Estimated by a model fitted to DFT

With ML-predicted HSE06, we obtain for substitutional Al on the Si sublattice paired with substitutional Ta on the Si sublattice in 4H-SiC (remark: shallow levels aren't counted) a transition level above valence band (0/-1) of 2.75 eV.